Values estimated by a neural network for possibly hypothetical materials (not calculations)

1L-GaSe/VN(100) was studied in ML-r2SCAN+rVV10, where its Wad (unrelaxed) equals 0.44 J/m2.
Within ML-r2SCAN+rVV10, 1L-MoSe2/TaC(100) is found to have a Wad (unrelaxed) of 0.72 J/m2.
Within ML-r2SCAN+rVV10, 1L-BiOI/1T-TaSe2 is found to have a Wad (unrelaxed) of 0.24 J/m2.
monolayer arsenene on VN(100) was studied in ML-r2SCAN+rVV10, where its Wad (unrelaxed) equals 0.66 J/m2.